These calculated values have been blurred a little, so none is exact.

The approximate HSE06 with spin–orbit coupling valence band lineup (Si0.0625Ge0.9375 measured from Zn0.3125Mg0.6875S0.875Te0.125) for the junction between Si1−xGex (x = 0.9375) and Zn0.3125Mg0.6875S0.875Te0.125, strained to Ge (110) is 2.0 eV.
In this work, the E_bind (isolated defects minus complex) for neutral defects for a boron-on-germanium substitution neighboring an antimony-on-silicon substitution (B_Ge–Sb_Si) in zinc blende Si0.5Ge0.5 (ordered alloy) at the approximate HSE level is about 2.1 eV.
Evaluating the conduction band lineup (Zn0.6875Mg0.3125Se measured from Ge) for Ge/Zn0.6875Mg0.3125Se on GaAs(110) (remark: this method failed a lab check: barrier for electrons) with approximate HSE06 with spin–orbit coupling gives 0.1 eV.
For a system consisting of P-doped a-Ti0.50(Si,Ge)0.50/Si0.5Ge0.5 contact sample 12 (dopant on Si site 2, plane 3, coordination: 2 Ge + 2 Si), the approximate r2SCAN (Ansatz, unrelaxed) dopant segregation energy referenced to the bulk is about -0.38 eV.
The approximate r²SCAN prediction for the E_bind (isolated defects minus complex) for Ca_Hf^× + La_Hf′ -> (Ca_Hf-La_Hf)′ of Ca on Hf's site next to La on Hf's site in monoclinic HfO2 (P21/c) (remark: the host may rearrange around Ca_Hf–La_Hf(-1); the host may rearrange around Ca_Hf(0)) is 1.0 eV.
The approximate r²SCAN prediction for the E_mig along [0 0 1] of Be migration by the interstitial mechanism in SiO2 (P3221, α-quartz, charge +2) is 0.3 eV.
Turning to Cu alloyed with Ag (T = 450 K), the approximate r²SCAN free energy of solute segregation to grain boundaries amounts to about -0.41 eV.
With exchange and correlation described by approximate r²SCAN, the E(2+/0) - E_VBM for a carbon-on-oxygen substitution neighboring an yttrium-on-hafnium substitution (C_O–Y_Hf) in monoclinic HfO2 (P21/c) is 2.22 eV.
This section concerns a vacancy of S next to a vacancy of S in 2H-MoS2 (P63/mmc) (remark: v_S–v_S(-3) has its parts in two layers), whose E_bind (isolated defects minus complex) for V_S′′ + V_S′ -> (V_S-V_S)′′′ in approximate r²SCAN is about 0.03 eV.
Modelling a carbon-on-oxygen substitution neighboring a tantalum-on-hafnium substitution (C_O–Ta_Hf) in ordered Hf0.5Zr0.5O2 (Pc, ordered alloy) with approximate HSE, one finds that the E_bind (isolated defects minus complex) for neutral defects is 2.22 eV.
Q: What is the approximate r2SCAN+rVV10 with HSE06 band edges conduction band lineup (BiTeBr measured from BiI3) for monolayer BiTeBr stacked on monolayer BiI3? A: about -0.88 eV.
Entry for Te in place of Ge or Si at the interface of Si0.5Ge0.5 on Si(111) (1.95×10¹⁴ per cm²) (remark: the alloy is an ordered stand-in): approximate HSE ΔE_seg (bulk Si → interface) = about -0.07 eV.
Approximate r²SCAN | a hafnium-on-indium substitution neighboring an oxygen-site vacancy (Hf_In–V_O) in cubic In2O3 | relative energy of the most stable configuration found at 4.98 Å separation (q = +3, closest pair set to zero) | -0.57 eV
If approximate r²SCAN is used for an oxygen-on-arsenic substitution neighboring a silicon-on-gallium substitution (O_As–Si_Ga) in ZB GaAs, the resulting E_bind (isolated defects minus complex) for O_As^• + Si_Ga^• -> (O_As-Si_Ga)^•• is about 0.30 eV.
If approximate HSE06 with spin–orbit coupling is used for the junction between InxGa1−xAs (x = 0.4375) and InP, strained to InP (110), the resulting conduction band lineup (InP measured from In0.4375Ga0.5625As) is about 0.58 eV.
Result for a CaMg2N2(10-11)/SrCN2(11-20) heterostructure, approximate r2SCAN+rVV10 with HSE06 band edges level, valence band lineup (CaMg2N2 measured from SrCN2): 2.1 eV.
For the E_CBM - E(4+/3+) for a lanthanum-on-zirconium substitution neighboring a nitrogen-on-oxygen substitution (La_Zr–N_O) in zircon (ZrSiO4) (remark: La_Zr–N_O(+4) may not be converged; La_Zr–N_O(+3) may not be converged; the host may rearrange around La_Zr–N_O(+3); the host may rearrange around La_Zr–N_O(+4)), the approximate HSE value is about 5.87 eV.
